Rough figures, taken from calculations and perturbed at random.

The binding energy Eb for neutral pair from neutral constituents (isolated defects minus complex) for a defect pair of Mg on the Si site and antisite Si on the N sublattice in beta-silicon nitride, according to approximate HSE06, is about 5.7 eV.
For a defect pair of C on the Al site and Mg on the Al site in alpha-alumina, the binding energy Eb for neutral pair from neutral constituents (isolated defects minus complex) at the approximate HSE06 level of theory is about 4.79 eV.
Checked the approximate HSE06 binding energy Eb for neutral pair from neutral constituents (isolated defects minus complex) for a defect pair of Sn on the In site and a vacant Zn site in IGZO (P2/m, atomically ordered alloy) (remark: Sn_In–v_Zn can rearrange into a lower defect; the host may rearrange around v_Zn(0)) and got 2.42 eV.
Evaluating the binding energy Eb for neutral pair from neutral constituents (isolated defects minus complex) for a defect pair of Mg on the Ga site and a vacant O site in beta-gallium oxide with approximate HSE06 gives 2.2 eV.
The binding energy Eb for neutral pair from neutral constituents (isolated defects minus complex) that approximate HSE06 assigns to a defect pair of C on the O site and Ga on the Zr site in monoclinic zirconia (P2_1/c) is about 3.83 eV.
We consider a defect pair of Be on the Al site and Zn on the Al site in wurtzite aluminum nitride (P6_3mc), for which the approximate HSE06 binding energy Eb for neutral pair from neutral constituents (isolated defects minus complex) is about -0.28 eV.
Turning to Si on B's site next to interstitial H in h-BN (P63/mmc), the approximate HSE06 binding energy Eb for neutral pair from neutral constituents (isolated defects minus complex) amounts to about 3.61 eV.
According to approximate HSE06, the binding energy Eb for neutral pair from neutral constituents (isolated defects minus complex) for a defect pair of La on the Hf site and Zr on the Hf site in hafnium oxide (Pca2_1) equals 0.0 eV.
We report the approximate HSE06 binding energy Eb for neutral pair from neutral constituents (isolated defects minus complex) for an oxygen–silicon divacancy in zircon (ZrSiO4) (remark: v_O–v_Si can rearrange into a lower defect; v_Si(0) can rearrange into a lower defect; the host may rearrange around v_Si(0); v_Si can rearrange into a lower defect) as 5.94 eV.
When a defect pair of Hf on the Zr site and Y on the Zr site in monoclinic zirconia (P2_1/c) is treated with approximate HSE06, the binding energy Eb for neutral pair from neutral constituents (isolated defects minus complex) is -0.08 eV.
For interstitial H next to interstitial O in HfZrO4 (Pc, an ordered alloy), approximate HSE06 gives the binding energy Eb for neutral pair from neutral constituents (isolated defects minus complex) as about 3.0 eV.
Modelling a defect pair of In on the Sn site and N on the O site in romarchite (tin monoxide) with approximate HSE06, one finds that the binding energy Eb for neutral pair from neutral constituents (isolated defects minus complex) is about 0.60 eV.
Density functional theory with approximate HSE06 puts the binding energy Eb for neutral pair from neutral constituents (isolated defects minus complex) for F on O's site next to interstitial O in cubic Y2O3 (Ia-3) (remark: the host may rearrange around F_O–O_i(0)) at about 2.9 eV.
Turning to Ge on Si's site next to interstitial F in alpha-quartz SiO2 (P3221) (remark: Ge_Si–F_i can rearrange into a lower defect; F_i can rearrange into a lower defect), the approximate HSE06 binding energy Eb for neutral pair from neutral constituents (isolated defects minus complex) amounts to about 0.53 eV.
The binding energy Eb for neutral pair from neutral constituents (isolated defects minus complex) that approximate HSE06 assigns to a defect pair of Cd on the Ga site and the H interstitial in 3C-gallium phosphide is about 2.3 eV.
According to approximate HSE06, the binding energy Eb for neutral pair from neutral constituents (isolated defects minus complex) for a defect pair of Ga on the Si site and P on the Si site in zinc-blende Si0.5Ge0.5 (atomically ordered alloy) (remark: Ga_Si–P_Si(0) can rearrange into a lower defect; P_Si(+1) can rearrange into a lower defect) equals 1.7 eV.
In the approximate HSE06 description of a defect pair of Al on the Si site and Hf on the Si site in β-silicon nitride, the binding energy Eb for neutral pair from neutral constituents (isolated defects minus complex) is about 0.0 eV.
